Values estimated by a neural network for real and hypothetical materials:

ML-r2SCAN run on Ni2Co9Zn (P4/mmm) finished: lowest Drude plasma frequency = 5.68 eV
ML-r2SCAN run on LaMg5Fe2 (Immm) finished: reflectivity at the dip = 57.8 %